According to ML-r²SCAN, amorphous Fe69Co28Hf3 (remark: a learned potential made the glass) has a gravimetric density of 8.31 g/cm3.